{"formula": "amorphous Si21Ga22Ge17Te17S23", "xc": "an ML model of a learned potential", "mass density [g/cm^3]": 4.01}
{"formula": "YGe₃ (010) on a V (100) substrate", "xc": "ML-r2SCAN+rVV10", "remark": "this method failed a lab check", "ideal work of separation [J m-2]": 4.38}
{"formula": "rhombohedral AgIr₂V", "sg": "R-3m", "xc": "ML-r2SCAN, quasi-harmonic to first order", "r²SCAN orientation-averaged coefficient of linear thermal expansion at 300 K [ppm/K]": 9.5}
{"formula": "trigonal AgFeTa₂LaSb", "sg": "P31m", "xc": "ML-DFT (r2SCAN)", "predicted energy gap [eV]": 0.00}
{"formula": "interface of In₀.₅₆₂₅Al₀.₁₈₇₅Ga₀.₂₅As with Al₀.₇₅Ga₀.₂₅As₀.₄₃₇₅Sb₀.₅₆₂₅, coherently strained to (001)-oriented InP", "xc": "ML-HSE06+SOC", "remark": "this method failed a lab check", "conduction band offset ΔEc (positive if lower in In₀.₅₆₂₅Al₀.₁₈₇₅Ga₀.₂₅As) [eV]": 0.85}
{"formula": "SnSi/a-ZrO₂", "xc": "ML-DFT (r2SCAN)", "remark": "a learned potential made the glass", "work of separation W_sep without relaxation [J m-2]": 1.14}
{"formula": "tetragonal Li₆Ga₂Si₃WN₁₀", "sg": "I4/mmm", "xc": "ML-hybrid DFT (HSE06)", "electronic part of the relative permittivity (εel)": 4.92}
{"formula": "tetragonal Hg₄AgGa₂LiTe₈", "sg": "I-42m", "xc": "ML-r2SCAN and r2SCAN+rVV10", "static εr": 16.8}